Estimated by a model fitted to DFT

Calculations on a complex of one Cu atom in an interstitial position and Cl on the C sublattice at nearest-neighbour separation in 4H-SiC with estimated HSE06 yield a binding energy (attraction positive) for Cl_C(+3) + Cu_i(+1) → Cl_C–Cu_i(+4) of -1.13 eV.

With ML-estimated HSE06, we obtain for P on N's site next to Zr on Si's site in β-Si3N4 (P63/m) a binding energy of the +1 complex of 0.25 eV.

Calculations on the Al_Ge-Cu_i pair in rutile GeO2 (P42/mnm) with ML-predicted HSE06 yield a charge-conserving binding energy for Al_Ge(-1) + Cu_i(+1) → Al_Ge–Cu_i(0) of 0.64 eV.

With ML-HSE06, we obtain for the Ge_Sn-P_Sn pair in alpha-SnO a binding energy for Ge_Sn(0) + P_Sn(+1) → Ge_Sn–P_Sn(+1) of 0.09 eV.